Estimated by a model fitted to DFT

## 3C-SiC in F-43m, Au on C's site next to vanadium (V, which isn't a vacancy) on C's site
ML-hybrid DFT (HSE06) results
binding energy of the complex (> 0 is attractive) for Au$_\text{C}^{0}$ + vanadium$_\text{C}^{1+}$ → (Au$_\text{C}$-vanadium$_\text{C}$)$^{1+}$: 0.86 eV